crystalline Ti3AlN4/ZrO2 | ML-r2SCAN (remark: a learned potential made the glass) | unrelaxed interfacial separation energy per unit area 2.2 J/m^2